Estimated by a model fitted to DFT

When the Re_Sn-S_O complex in tetragonal rutile SnO2 is calculated with ML-predicted HSE06, the binding energy (positive if they attract) (between neutral defects) is 0.23 eV.

We ran ML-HSE06 on the Pt_Si-N_i complex in diamond cubic Si (Fd-3m) and found that its binding energy when E_F lies at the conduction band's bottom is 1.34 eV.

We ran ML-predicted HSE06 on a single Cu interstitial and La substituting for Ti side by side in rutile TiO2 and found that its Fermi-level-dependent binding energy at the host's own trapped hole's level is 0.11 eV.

We ran estimated HSE06 on one Ge atom in an interstitial position paired with the K_i defect at nearest-neighbour distance in germanium and found that its reaction energy gain for Ge_i(+2) + K_i(+1) → Ge_i–K_i(+3) is -0.18 eV.

We ran ML-predicted HSE06 on O at a site normally held by F paired with an extra N atom between lattice sites at nearest-neighbour distance in fluorite CaF2 and found that its pair binding energy at total charge +2 is 1.49 eV.

We ran ML-predicted HSE06 on a Co_i interstitial beside Ta on the Zn site in wurtzite ZnO and found that its association energy for Ta_Zn(+3) + Co_i(+1) → Ta_Zn–Co_i(+4) is -1.55 eV.

When a complex of interstitial Cu and an extra, interstitial H atom in C (Fd-3m) is calculated with ML-estimated HSE06, the binding energy (positive if they attract) (Cu_i(+1) + H_i(+1) → Cu_i–H_i(+2)) is -0.75 eV.

We ran estimated HSE06 on the nearest-neighbour pair of a single Sn atom replacing Ce and the La-on-Ce substitution in fluorite CeO2 and found that its energy released by the reaction La_Ce(0) + Sn_Ce(+1) → La_Ce–Sn_Ce(+1) is 0.54 eV.

When the nearest-neighbour configuration of Be occupying one Ga site and As at a site normally held by Ga in wurtzite GaN (P63mc) is calculated with ML-HSE06, the charge-conserving binding energy for As_Ga(0) + Be_Ga(-1) → As_Ga–Be_Ga(-1) is 0.21 eV.

We ran ML-predicted HSE06 on the C_Ge-Ti_Ge complex in alpha-quartz GeO2 and found that its energy released by the reaction C_Ge(+1) + Ti_Ge(0) → C_Ge–Ti_Ge(+1) is 0.53 eV.

When Ga on the Hf site paired with a Cr interstitial in Hf0.5Zr0.5O2 in hafnia's polar orthorhombic form, with Hf and Zr in alternate (001) planes is calculated with ML-predicted HSE06, the reaction energy gain for Ga_Hf(-1) + Cr_i(0) → Ga_Hf–Cr_i(-1) is 0.61 eV.

We ran ML-estimated HSE06 on the Cd-on-Hf substitution adjacent to a vacancy on the Hf sublattice in monoclinic HfO2 (P21/c) and found that its binding energy with the Fermi level at the host's own trapped hole's level is 0.2 eV.

When Ca on Si's site next to interstitial vanadium (V, which isn't a vacancy) in α-quartz SiO2 (P3221) is calculated with surrogate DFT-HSE06, the Eb (> 0 is attractive) for Fermi energy at mid-gap is 3.07 eV.

When a complex of Ti at a Si site and a Co_i interstitial in 4H-SiC (P63mc) is calculated with ML-predicted HSE06, the association energy for Ti_Si(0) + Co_i(+2) → Ti_Si–Co_i(+2) is 0.53 eV.

When the Be_In-P_O complex in InGaZnO4 (P2/m) (an ordered alloy) is calculated with surrogate HSE06, the binding energy with pair and constituents neutral is 2.49 eV.

We ran estimated HSE06 on C substituting for Be next to C on the Be sublattice in wurtzite BeO and found that its association energy for C_Be(0) + C_Be(0) → C_Be–C_Be(0) is 2.3 eV.

When Sn substituting for Ga as a nearest neighbour of the Li_i defect in CuAu-I ordered InGaAs2 (an ordered alloy) is calculated with surrogate HSE06, the binding energy evaluated at mid-gap is -0.3 eV.

When a Ti_Ga substitution next to a N interstitial in beta-Ga2O3 (C2/m) is calculated with estimated HSE06, the binding energy evaluated at the conduction band's bottom is 0.47 eV.

We ran surrogate HSE06 on the nearest-neighbour pair of substitutional Na on the Si site and S occupying one N site in β-Si3N4 and found that its neutral complex dissociation energy is 5.8 eV.

When the 1NN complex of Hf at a site normally held by La with C on the O sublattice in hexagonal La2O3 is calculated with ML-HSE06, the energy lowering upon pairing, C_O(-2) + Hf_La(+1) → C_O–Hf_La(-1) is 0.97 eV.

We ran ML-HSE06 on a Li_Al substitution next to Zn substituting for Al in rhombohedral LaAlO3 and found that its energy lowering upon pairing, Li_Al(0) + Zn_Al(0) → Li_Al–Zn_Al(0) is 0.52 eV.

We ran ML-predicted HSE06 on As on N's site next to interstitial Na in bulk hexagonal BN and found that its binding energy evaluated at the conduction band's bottom is 1.71 eV.

We ran ML-estimated HSE06 on a nearest-neighbor pair of a Cl atom at an interstitial site and a Sc_Mg substitution in MgO (Fm-3m) and found that its fixed-charge binding energy (q = -1) is 0.65 eV.

We ran ML-estimated HSE06 on Sc occupying one Al site paired with a vacancy on the O sublattice at nearest-neighbour distance in corundum (Al2O3) and found that its Fermi-level-dependent binding energy at mid-gap is 0.56 eV.

When Mg on Ga's site next to P on Sb's site in GaSb-I is calculated with ML-HSE06, the pair binding energy at total charge -1 is 0.41 eV.

We ran ML-predicted HSE06 on Ca on Mo's site next to O on S's site in bulk 2H-MoS2 and found that its binding energy evaluated at the valence band's top is 1.05 eV.

When the first-neighbour pair formed by a single Hf atom replacing Al and Sc occupying one Al site in zinc-blende AlAs (F-43m) is calculated with surrogate HSE06, the binding energy of the 0 complex is 0.12 eV.

We ran surrogate HSE06 on a complex of substitutional Hf on the W sublattice and a Hf atom occupying a W site in 2H-WS2 (P63/mmc) and found that its binding energy associated with Hf_W(-1) + Hf_W(-1) → Hf_W–Hf_W(-2) is 0.05 eV.

When the In_Ga-H_i pair in zinc-blende GaP is calculated with ML-estimated HSE06, the binding energy (positive if they attract) (Fermi level at mid-gap) is 0.09 eV.

We ran ML-predicted HSE06 on the nearest-neighbour configuration of Ge on the Y sublattice and Se substituting for O in cubic Y2O3 and found that its binding energy (positive if they attract) (Ge_Y(-1) + Se_O(0) → Ge_Y–Se_O(-1)) is 1.12 eV.

We ran ML-estimated HSE06 on the Re-on-Si substitution with the F_N substitutional defect as its nearest neighbour in orthorhombic Si2N2O and found that its binding energy (positive if they attract) (F_N(+2) + Re_Si(+2) → F_N–Re_Si(+4)) is -1.91 eV.

When Ta replacing an Al atom paired with substitutional Zr on the Al sublattice in wurtzite AlN is calculated with ML-estimated HSE06, the binding energy for all-neutral constituents is 1.24 eV.